Compound & Space group & Case & Functional & Remark & Result \\
\hline
Ga$_2$In$_2$MnSe$_9$Tl$_2$ & P-1, triclinic & - & ML-r2SCAN & - & shear modulus 10 GPa \\
C$_6$H$_5$FSe$_2$O$_4$ & Pc, monoclinic & - & ML-r2SCAN+rVV10 & - & predicted band gap 2.8 eV \\
C$_{12}$H$_{16}$O$_2$ & P2$_1$/c, monoclinic & O self-interstitial, in the growth environment that most promotes this defect & ML-r2SCAN with HSE06 band edges & further charges may be stable & formation energy with Fermi level in mid gap 1.8 eV \\
zirconium & P6$_3$/mmc, hexagonal & Ti at infinite dilution & ML-r2SCAN & - & heat of solution from its element 0.3 eV \\